ML estimates for materials that may not exist (not first-principles results):

## LiFeBO3 in P1, neutral O vacancy, O-rich
ML-r2SCAN meta-GGA results
formation energy E_f: 5.53 eV

## Bi5 Cu1 K5 Sr1 in P2₁/m
ML-r²SCAN+rVV10 results
G: 10.2 GPa

## crystalline Ta₃Lu electrode on a-Al₂O₃
ML-r2SCAN meta-GGA results
remark: a learned potential made the glass; this method failed a lab check
effective work function: 3.67 eV

## In0.25Ga0.75P/In0.125Ga0.875As on InAs(001)
ML-HSE06 with spin–orbit coupling results
remark: this method failed a lab check
CBO (In₀.₁₂₅Ga₀.₈₇₅As relative to In₀.₂₅Ga₀.₇₅P): -0.32 eV